{"formula": "Ra₃As₂O₈", "sg": "P-3m1", "case": "vacant O site", "xc": "ML-r2SCAN with HSE06 band edges", "remark": "further charges may be stable", "trap level E_t − E_v (0/+) [eV]": 1.9}
{"formula": "HfKF₅", "sg": "Cmce", "case": "vacant F site", "xc": "ML-r2SCAN with HSE06 band edges", "remark": "further charges may be stable", "trap level E_t − E_v (0/+) [eV]": 7.6}
{"formula": "In₃MgS₄", "sg": "Cc", "case": "native In interstitial", "xc": "ML-HSE", "remark": "further charges may be stable", "trap level E_t − E_v (0/+) [eV]": 1.9}
{"formula": "copper indium oxide (CuInO₂)", "sg": "R-3m", "case": "native Cu interstitial", "xc": "ML-r2SCAN with HSE06 band edges", "remark": "further charges may be stable", "trap level E_t − E_v (0/+) [eV]": 1.6}